compound; method; remark; density [g/cm³]
(SiO2)0.44(B2O3)0.19(TiO2)0.226(ZrO2)0.143 glass; ML-r2SCAN+rVV10; a learned potential made the glass; 2.74
(HfO2)0.633(Ta2O5)0.266(ZrO2)0.101 glass; ML-r2SCAN+rVV10; a learned potential made the glass; 8.46